Surrogate-model predictions

With ML-r2SCAN+rVV10, we obtain for BaMg₂P₂ (0001)/tetragonal ZrO₂ (100) a work of separation W_sep of 1.69 J/m².
With ML-r2SCAN+rVV10, we obtain for NaAlF₄ (010)/Na₃OCl (110) a work of separation W_sep of 0.59 J/m².
With ML-r2SCAN+rVV10, we obtain for cubic ZnS (110)/YFeO₃ (110) a work of separation W_sep of 0.83 J/m².
With ML-r2SCAN+rVV10, we obtain for trigonal La₂O₃ (011̄1)/HgF₂ (111) a work of separation W_sep of 2.07 J/m².